At the ML-r2SCAN and r2SCAN+rVV10 level, NiTeS (Pmn21) shows a static relative permittivity of 19.1.
At the ML-r2SCAN and r2SCAN+rVV10 level, K2GeP2 (Cmcm) shows a static relative permittivity of 9.4.